ML-r2SCAN gives As2Te2Se in P21/c (at 300 K) a lattice thermal conductivity along [001] of 1.47 W/(m K).